# Approximate values from a learned model (not first-principles results)

According to ML-r²SCAN, a (101)-oriented surface of SrAl₂GeN₄ [I-42m] (from the bulk band edges) has an ionization energy of 3.26 eV. At the ML-r2SCAN+rVV10 level, cubic Ca (110)/orthorhombic YF₃ (111) (remark: this method failed a lab check) shows a work of separation of 1.00 J/m². At the ML-RPBE level, the (11-20) surface of VMn3Al2 [P-3m1] shows an adsorption energy of H by RPBE of -0.62 eV. According to ML-r²SCAN, 44.1Al₂O₃-25.4La₂O₃-30.5TiO₂ glass (mol%) (remark: a learned potential made the glass) has a static dielectric constant of 16.0. According to ML-r2SCAN+rVV10, a (001)-oriented surface of CuGa₃As₂Se₂ [P-4m2] has an ionization energy of 5.37 eV. According to ML-r2SCAN with hybrid band edges, amorphous Ga₀.₅Si₀.₅N₁.₁₇ on top of 4H-SiC (remark: a learned potential made the glass; this method failed a lab check) has an electron barrier of 0.30 eV. At the ML-r²SCAN level, Tc3Ir on amorphous ZrO2 (remark: a learned potential made the glass) shows a unrelaxed work of separation of 2.64 J/m². According to ML-r²SCAN, Ce₂Th₃Al₁₀N₁₀ [Pmm2] has a mean linear thermal expansion at 300 K of 7.0 ppm/K. According to ML-r2SCAN+rVV10 with HSE06 band edges, the triclinic Ca₂V₂O₇ (001)/orthorhombic BiNbO₄ (010) heterojunction has a valence offset (film less substrate) of -1.18 eV. According to ML-r²SCAN, Sc(H₂AsO₄)₃ [R3c] has an electron effective mass of 0.59 electron masses. At the ML-r²SCAN level, CuAu₈Ge₂ [C2/m] shows an estimated band gap of 0.00 eV. According to ML-r2SCAN+rVV10, Cs₅I₄F [Immm] has an estimated band gap of 4.36 eV. According to ML-r2SCAN+rVV10, Fm-3m Cs2PbCl6(100) on Pnma CuSbS2(001) (remark: this method failed a lab check) has a work of separation of 0.23 J/m². At the ML model of a dielectric-dependent hybrid + SOC level, the KₓNa₁₋ₓTaO₃ (x = 0.5)/PbTiO₃ heterojunction on a (001) Sr₀.₅Pb₀.₅Hf₀.₅Ti₀.₅O₃ substrate (remark: this method failed a lab check) shows an electron barrier from the first layer into the second of -0.31 eV. At the ML-r2SCAN+rVV10 level, Fr₂CsSb [F-43m] shows a shear modulus of 5.3 GPa. According to ML-r²SCAN, Cd₃Se₂O [Cmc2₁] has an electronic permittivity of 6.68. According to ML-r2SCAN with HSE06 band edges, F substituting for O in cubic perovskite KPaO₃ (in the growth limit that most favours this defect) (remark: further charges may be stable) has a formation energy with Fermi level in mid gap of -0.71 eV. According to ML-r²SCAN, the (041) surface of ScPdGa2 [Cmcm] has a surface energy of 1.45 J/m². At the ML-r2SCAN with hybrid band edges level, amorphous Hf0.7Si0.3O1.45N0.36 on GaN (remark: a learned potential made the glass; this method failed a lab check) shows an electron barrier of 1.93 eV. According to ML-r²SCAN, the interface between TiLa and amorphous Al₂O₃, with 4.5 interfacial O atoms per nm² (remark: a learned potential made the glass; this method failed a lab check) has an effective work function of 3.14 eV. According to ML-r²SCAN, Sr2VN3 [C2/c] has a mean linear thermal expansion at 300 K of 9.7 ppm/K. At the ML-r²SCAN level, a neutral Zn vacancy in Ag2ZnSiTe4 [Pc] (Zn-rich) shows a formation energy of 1.72 eV. According to ML-r2SCAN+rVV10, Ba₄Sr₄AsPO₁₃ [P2₁2₁2] has an electron effective mass of 0.67 electron masses. According to ML-r²SCAN, Hf₀.₅₄La₀.₃₉Zr₀.₀₇O₀.₉₇₉N₀.₅₅₁ glass (remark: a learned potential made the glass) has a static dielectric constant of 24.5. At the ML-r²SCAN level, CaNd₁₅Ti₄Te₁₅Se₃ [C2/m] shows a plasma energy in r2SCAN of 1.59 eV. At the ML-r2SCAN+rVV10 with HSE06 band edges level, tetragonal MoO₂ (101) deposited on hexagonal GaS (0001) (remark: this method failed a lab check) shows an electron barrier of 0.16 eV. According to ML-r²SCAN, NbVInC [R3m] has an estimated band gap of 0.00 eV. According to ML-r²SCAN, V3Rh on InAlP2(110) has an interface energy of 0.65 J/m². According to ML-r²SCAN, Zn₃BN₃ [P4/mmm] has a bulk modulus of 130 GPa. According to ML-r2SCAN+rVV10, TiSi₂ (010) [Cmcm]/orthorhombic Y₃TaO₇ (110) (remark: this method failed a lab check) has a work of separation of 1.77 J/m². According to ML-RPBE, a (100)-oriented surface of Rb₂SnTe₄ [C2/m] has an adsorption energy of CO by RPBE of 0.06 eV. At the ML-r²SCAN level, ZrHf₂Pt [I-4m2] shows a shear modulus of 48.7 GPa.